ML-r2SCAN meta-GGA predicts that a (310) slab of AgMgInSe3 [C222_1, no. 20] has an ionization potential of 5.9 eV.

ML-r2SCAN+U predicts that the (2-1-13) surface of NaCo2TeO6 [R3] has an ionization potential of 5.9 eV.

ML-r2SCAN meta-GGA predicts that a (10-10) slab of FeLaO3 [R-3, no. 148] has an ionization potential of 4.3 eV.

ML-r2SCAN+rVV10 predicts that a (0001) slab of HfNF [R-3m, no. 166] has an ionization potential of 6.0 eV.

ML-r2SCAN meta-GGA gives a (10-10) slab of Ca4TiIr2O12 [P6_3mc, no. 186] an ionization potential of 5.1 eV.

ML-r2SCAN meta-GGA gives a (100) slab of Sb2ZnMnO6 [P2_1/c, no. 14] an ionization potential of 4.7 eV.

ML-r2SCAN meta-GGA gives a (110) slab of SrCdY2O5 [C2/c, no. 15] an ionization potential of 5.0 eV.

ML-r2SCAN+rVV10 predicts that the (310) surface of CaNi3Sn2O8 [Fdd2] has an ionization potential of 5.0 eV.

ML-r2SCAN meta-GGA predicts that a (10-12) slab of K6ZnS4 [P6_3mc, no. 186] has an ionization potential of 2.6 eV.

ML-r2SCAN+rVV10 predicts that a (110) slab of SrSiAsP [P2_12_12_1, no. 19] has an ionization potential of 4.1 eV.

ML-r2SCAN meta-GGA predicts that a (010) slab of K2TiN2 [Ibam, no. 72] has an ionization potential of 1.7 eV.

ML-r2SCAN+rVV10 gives a (001) slab of Ga3As2O2F11 [P-1, no. 2] an ionization potential of 7.7 eV.

ML-r2SCAN+rVV10 predicts that a (10-14) slab of PbPtCl6 [R-3m, no. 166] has an ionization potential of 7.5 eV.

ML-r2SCAN meta-GGA gives the (130) surface of CeTi2O6 [C2/c] an ionization potential of 7.3 eV.

ML-r2SCAN meta-GGA gives a (111) slab of Ba2PbWO6 [Fm-3m, no. 225] an ionization potential of 3.6 eV.

ML-r2SCAN meta-GGA gives a (110) slab of KUBe3B12S24 [P-1, no. 2] an ionization potential of 5.6 eV.